According to ML-r²SCAN+rVV10, Si0.41H0.31N0.24B0.04 glass (mass density 2.413 g cm⁻³) (remark: a learned potential made the glass) has a mean bond length of 1.918 Å. According to ML-r²SCAN+rVV10, Sb69Se28Ga3 glass (remark: a learned potential made the glass) has a mean bond length of 2.796 Å. According to ML-r²SCAN+rVV10, SiO2/La2O3/Bi2O3-doped TiO2 glass (11.2 mol% SiO2, 8.4 mol% La2O3 and 3.4 mol% Bi2O3) (remark: a learned potential made the glass) has a mean bond length of 2.065 Å. At the ML-r²SCAN+rVV10 level, amorphous S48Ca29Cu16Zr7 oxide (remark: a learned potential made the glass) shows a mean bond length of 2.019 Å. At the ML-r²SCAN+rVV10 level, amorphous Al77Hf18Si5 oxynitride with 8% N (remark: a learned potential made the glass) shows a mean bond length of 1.877 Å. At the ML-r²SCAN+rVV10 level, Se43Ge35S22 glass (remark: a learned potential made the glass) shows a mean bond length of 2.335 Å. At the ML-r²SCAN+rVV10 level, amorphous Ta81Si19 oxynitride with 22% N (remark: a learned potential made the glass) shows a mean bond length of 1.945 Å. According to ML-r²SCAN+rVV10, amorphous C78Si8N14 at 3.096 g/cm³ (remark: a learned potential made the glass) has a mean bond length of 1.549 Å. At the ML-r²SCAN+rVV10 level, Si0.79B0.21OxNy glass (N/(N+O) = 0.65) (remark: a learned potential made the glass) shows a mean bond length of 1.660 Å. At the ML-r²SCAN+rVV10 level, amorphous Te80Ni20 oxide (remark: a learned potential made the glass) shows a mean bond length of 1.972 Å. According to ML-r2SCAN, glassy Ba85Ni15 (remark: a learned potential made the glass) has a mean bond length of 3.488 Å. At the ML-r²SCAN+rVV10 level, amorphous Al54Na37Si9 oxide (remark: a learned potential made the glass) shows a mean bond length of 2.031 Å. At the ML-r²SCAN+rVV10 level, amorphous S29W5Se66 (remark: a learned potential made the glass) shows a mean bond length of 2.303 Å. At the ML-r²SCAN+rVV10 level, Ta0.52Al0.48OxNy glass (N/(N+O) = 0.23) (remark: a learned potential made the glass) shows a mean bond length of 1.927 Å. According to ML-r²SCAN+rVV10, TiO2-SiO2-La2O3-HfO2 glass (22.1 mol% SiO2, 15.5 mol% HfO2 and 10.5 mol% La2O3, balance TiO2) (remark: a learned potential made the glass) has a mean bond length of 2.070 Å. According to ML-r²SCAN+rVV10, Si0.83C0.09N0.08 glass (mass density 2.483 g cm⁻³) (remark: a learned potential made the glass) has a mean bond length of 2.210 Å.